A fitted model's guesses for real and hypothetical materials

According to ML-r2SCAN, the (011) surface of LiInPtSe2S2 in P-1 has an IP of 5.68 eV.